formula  space group  system  method  estimated gap at face [eV]
Cu$_3$AgS$_2$  Ibam, no. 72  (141) face  ML-r²SCAN  1.1